Properties predicted by machine learning for materials that may not exist:

SrCr3Bi6Rh3 intermetallic (space group No. 146)
functional: ML-DFT (r2SCAN)
plasma frequency: 1.98 eV

RhVO4 (rhodium vanadium oxide) (space group No. 146)
functional: ML-hybrid DFT (HSE06)
estimated band gap: 1.80 eV

non-crystalline silicon-carbon (72 at.% Si and 28 at.% C, 2.442 g/cc)
functional: ML-r2SCAN+rVV10
remark: a learned potential made the glass
Young's modulus: 155 GPa

SiLa5O8 (space group No. 152), at 300 kelvin
functional: ML-r2SCAN+U
isotopically pure lattice thermal conductivity: 2.06 W/(m K)